# Approximate values from a learned model (not first-principles results)

Within ML-DFT (r2SCAN), Ti2Al12Si4P2Pd3 in P63/mmc is found to have a bulk modulus B0 of 114 GPa.
tantalum manganese germanide (Ta8Mn3Ge8) in Immm was studied in ML-DFT (r2SCAN), where its unscreened plasma frequency equals 2.0 eV.
the NbTe4(100) [P4/mcc]/Au(110) [Fm-3m] interface, lattice match 2 was studied in ML-r2SCAN+rVV10 (remark: this method failed a lab check), where its work of separation equals 1.1 J m⁻².
Nb3Sc3Ba3Ge3O22 in P-31m was studied in ML-DFT (r2SCAN), where its shear elastic modulus equals 49 GPa.
SrSnGePbO7 in C2/c was studied in ML-DFT (r2SCAN), where its electronic dielectric permittivity εel (r2SCAN meta-GGA) equals 3.9.
Within ML-r2SCAN+U, the (10-10) facet of β-nickelous hydroxide is found to have a VBM depth below vacuum of 3.9 eV.
the amorphous HfO2/FeHf interface, with 2 O/nm² at the interface was studied in ML-DFT (r2SCAN) (remark: a learned potential made the glass), where its unrelaxed Wad equals 3.8 J m⁻².
Within ML-r2SCAN+rVV10, the (2-1-11) surface of Ge6OPa2 in P-31m is found to have a surface energy γ of 1.1 J m⁻².
A neutral Ba monovacancy in intermetallic Ba5SrPd in Immm (Ba-rich) was studied in ML-DFT (r2SCAN), where its ΔEf equals 0.9 eV.
The (411) facet of cobalt aluminum silicide (CoAl2Si) in I4/mmm was studied in ML-DFT (r2SCAN), where its adsorption energy E_ads of H at the r2SCAN level equals -0.4 eV.
Mn2TcO6 in P-31m was studied in ML-DFT (r2SCAN), where its estimated electronic band gap equals 0.2 eV.
Within ML-r2SCAN+rVV10 with HSE06 band edges, a K atom occupying a Ba lattice site in barium magnesium antimonide (BaMg2Sb2) in P-3m1 (remark: further charges may be stable) is found to have an acceptor level (0/−) above Ev of 0.0 eV.
La_i diffusion in lanthanum indium oxide (LaIn3O6) in Ia-3 (ion charge: 3, path: the easiest) was studied in ML-r2SCAN on a learned potential's paths, where its activation barrier for hopping equals 1.0 eV.
Within ML-r2SCAN+rVV10 with HSE06 band edges, a ScB12(110) [Fm-3m] contact to BaZnOS(010) [Cmcm] (remark: this method failed a lab check) is found to have a Schottky barrier to the conduction band of 0.7 eV.
Co-terminated CoSi(111) covered by Rh(001) was studied in ML-r2SCAN+rVV10 (remark: this method failed a lab check), where its work of separation equals 4.6 J m⁻².
Within ML-DFT (r2SCAN), vanadium nickel silicide (V2NiSi) in P42/mmc is found to have a shear elastic modulus of 109 GPa.
Within an ML model of the study of adsorption in HSE06 (starting from r2SCAN's structures), the (10-10) surface of Cr2N3 in P63/mmc is found to have an energy of oxygen adsorption with the Heyd–Scuseria–Ernzerhof (HSE06) functional of -0.3 eV.
Within ML-HSE06+SOC, AlGaAs (Al content 93.75%)/In0.4375Ga0.5625As0.8125P0.1875 grown on InP(001) (remark: this method failed a lab check) is found to have a valence band offset (Al0.9375Ga0.0625As relative to In0.4375Ga0.5625As0.8125P0.1875) of -0.3 eV.
Within ML-r2SCAN+rVV10 with HSE06 band edges, a MoSi2(110) [I4/mmm] contact to Te(10-10) [P3121] (remark: this method failed a lab check) is found to have a Schottky barrier to the conduction band of 0.3 eV.
Ta6W5Te in Immm was studied in ML-DFT (r2SCAN), where its shear elastic modulus equals 80 GPa.
Within ML-r2SCAN+rVV10 with HSE06 band edges, a RuO2(100) [P42/mnm] contact to Ca3GeO(121) [Imma] (remark: this method failed a lab check) is found to have a Schottky barrier to the conduction band of 1.0 eV.
monolayer α-In2Se3 (octahedral In down) on Mg(0001) was studied in ML-r2SCAN+rVV10, where its work per unit area to rigidly separate the interface equals 3.4 J m⁻².
Within ML-r2SCAN+rVV10, the (101) facet of francium manganese phosphide (FrMnP) in P4/nmm is found to have a surface energy γ of 0.6 J m⁻².
Within ML-r2SCAN+rVV10, PtV5F24 in P-1 is found to have a bulk modulus B0 of 27 GPa.